Surrogate-model predictions

Crystal  Functional  Work of separation per unit area [J/m^2]
ThN(100) (Fm-3m)/La(0001) (P63/mmc) junction  surrogate r²SCAN+rVV10  1.97